Rough figures, taken from calculations and perturbed at random

β-Si3N4, nearest-neighbor pair of a missing Si atom and an O_N substitution by approximate HSE06 (remark: the host may rearrange around O_N–v_Si(+1); the host may rearrange around O_N–v_Si(0); O_N–v_Si can rearrange into a lower defect) -> transition level above valence band (+1/0) -0.04 eV
polar orthorhombic HfO2, Mg substituting for Hf paired with Sc occupying one Hf site at nearest-neighbour distance by approximate HSE06 -> 0/-1 ionization level above the VBM 1.37 eV